Approximate values from a learned model for materials that may not exist:

According to ML-r2SCAN+rVV10, amorphous Zr41Hf27Al20Si12 oxide (remark: a learned potential made the glass) has a modulus of elasticity in tension of 133 GPa.

According to ML-r2SCAN+rVV10, amorphous Al40Zr31Ba29 oxide (remark: a learned potential made the glass) has a modulus of elasticity in tension of 80 GPa.

According to ML-r2SCAN+rVV10, melt-quenched amorphous Sc26Si60N14 (at.%, density 2.588 g/cm³) (remark: a learned potential made the glass) has a modulus of elasticity in tension of 131 GPa.

According to ML-r2SCAN+rVV10, melt-quenched amorphous Zr49Si40N11 (at.%, density 2.460 g/cm³) (remark: a learned potential made the glass) has a modulus of elasticity in tension of 153 GPa.

According to ML-r2SCAN+rVV10, melt-quenched amorphous Ta2O5–Al2O3–SiO2 (44.6 mol% Ta2O5, 33.9 mol% Al2O3, 21.4 mol% SiO2) (remark: a learned potential made the glass) has a modulus of elasticity in tension of 96 GPa.

At the ML-r2SCAN+rVV10 level, melt-quenched amorphous GeO2–SrO–SiO2 (71 mol% GeO2, 24 mol% SrO, 5 mol% SiO2) (remark: a learned potential made the glass) shows a modulus of elasticity in tension of 59 GPa.

According to ML-r2SCAN+rVV10, melt-quenched amorphous In26Se15S59 (at.%) (remark: a learned potential made the glass) has a modulus of elasticity in tension of 26.9 GPa.

According to ML-r2SCAN+rVV10, melt-quenched amorphous B19H11N10Si60 (density 2.555 g/cm³) (remark: a learned potential made the glass) has a modulus of elasticity in tension of 145 GPa.

According to ML-r2SCAN+rVV10, melt-quenched amorphous SiO2–La2O3–B2O3 (69.3 mol% SiO2, 19.6 mol% La2O3, 11.1 mol% B2O3) (remark: a learned potential made the glass) has a modulus of elasticity in tension of 65 GPa.

At the ML-r2SCAN+rVV10 level, melt-quenched amorphous C0.5H0.5 (density 2.139 g/cm³) (remark: a learned potential made the glass) shows a modulus of elasticity in tension of 232 GPa.

At the ML-r2SCAN+rVV10 level, melt-quenched amorphous SiO2–HfO2–ZrO2–La2O3 (49.5 mol% SiO2, 38.1 mol% HfO2, 9.3 mol% ZrO2, 3.1 mol% La2O3) (remark: a learned potential made the glass) shows a modulus of elasticity in tension of 90 GPa.

According to ML-r2SCAN+rVV10, amorphous Hf91Ti9 oxide (remark: a learned potential made the glass) has a modulus of elasticity in tension of 149 GPa.

According to ML-r2SCAN+rVV10, amorphous Sn49Se33S18 (remark: a learned potential made the glass) has a modulus of elasticity in tension of 27.3 GPa.

According to ML-r2SCAN+rVV10, amorphous Al79Zr13La8 oxide (remark: a learned potential made the glass) has a modulus of elasticity in tension of 140 GPa.

According to ML-r2SCAN+rVV10, melt-quenched amorphous Y22Se68S10 (at.%) (remark: a learned potential made the glass) has a modulus of elasticity in tension of 28.8 GPa.

According to ML-r2SCAN+rVV10, melt-quenched amorphous Si28Sb4Te68 (at.%) (remark: a learned potential made the glass) has a modulus of elasticity in tension of 16.7 GPa.

According to ML-r2SCAN+rVV10, melt-quenched amorphous HfO2-SiO2-ZrO2 (molar ratio 74:22:4) (remark: a learned potential made the glass) has a modulus of elasticity in tension of 127 GPa.

According to ML-r2SCAN+rVV10, melt-quenched amorphous HfO2–WO3 (59 mol% HfO2, 41 mol% WO3) (remark: a learned potential made the glass) has a modulus of elasticity in tension of 76 GPa.

At the ML-r2SCAN+rVV10 level, amorphous Ca29In52As19 (remark: a learned potential made the glass) shows a modulus of elasticity in tension of 41.6 GPa.

According to ML-r2SCAN+rVV10, melt-quenched amorphous Li31Te20S49 (at.%) (remark: a learned potential made the glass) has a modulus of elasticity in tension of 26.1 GPa.

At the ML-r2SCAN+rVV10 level, amorphous Te71Zn26Al3 oxide (remark: a learned potential made the glass) shows a modulus of elasticity in tension of 47.5 GPa.

At the ML-r2SCAN+rVV10 level, amorphous La77Ta10Si7Sn6 oxide (remark: a learned potential made the glass) shows a modulus of elasticity in tension of 83 GPa.

According to ML-r2SCAN+rVV10, melt-quenched amorphous TeO2–Bi2O3–Ta2O5 (71 mol% TeO2, 23.2 mol% Bi2O3, 5.8 mol% Ta2O5) (remark: a learned potential made the glass) has a modulus of elasticity in tension of 45.2 GPa.

According to ML-r2SCAN+rVV10, melt-quenched amorphous PbO–Bi2O3–TeO2 (69.9 mol% PbO, 20.5 mol% Bi2O3, 9.6 mol% TeO2) (remark: a learned potential made the glass) has a modulus of elasticity in tension of 30.0 GPa.

According to ML-r2SCAN+rVV10, melt-quenched amorphous Si0.71Zr0.29O1.33N0.44 (remark: a learned potential made the glass) has a modulus of elasticity in tension of 108 GPa.

At the ML-r2SCAN+rVV10 level, melt-quenched amorphous Si29As55S16 (at.%) (remark: a learned potential made the glass) shows a modulus of elasticity in tension of 38.6 GPa.

At the ML-r2SCAN+rVV10 level, melt-quenched amorphous Ge7Sb38Te55 (at.%) (remark: a learned potential made the glass) shows a modulus of elasticity in tension of 21.2 GPa.

At the ML-r2SCAN+rVV10 level, amorphous Cu91B9 oxide (remark: a learned potential made the glass) shows a modulus of elasticity in tension of 70 GPa.

At the ML-r2SCAN+rVV10 level, melt-quenched amorphous Ga10P3Se82S5 (at.%) (remark: a learned potential made the glass) shows a modulus of elasticity in tension of 14.9 GPa.

According to ML-r2SCAN+rVV10, melt-quenched amorphous Ge27Se10S63 (at.%) (remark: a learned potential made the glass) has a modulus of elasticity in tension of 12.5 GPa.

At the ML-DFT-r2SCAN level, a-Co63Cr23Si14 (at.%) (remark: a learned potential made the glass; the modulus is about 15% above a fully relaxed glass's) shows a modulus of elasticity in tension of 161 GPa.

At the ML-r2SCAN+rVV10 level, amorphous Si75La11Pb10K4 oxide (remark: a learned potential made the glass) shows a modulus of elasticity in tension of 56 GPa.